{"compound": "ScCo₃O₆", "space_group": "P1̄, No. 2", "method": "ML-r2SCAN", "shear modulus μ [GPa]": 93}